formula & theory & remark & result \\
\hline
Cu3Au(111) on Nb2O5(111) (B-type pentoxide structure) & ML-r2SCAN+rVV10 with HSE06 band edges & - & Φ$_{Bn}$ 0.56 eV \\
a-LaO (ρ = 2.476 g/cm³) & ML-r2SCAN+rVV10 & a learned potential made the glass & ΔE$_{form}$ -2.64 eV/atom \\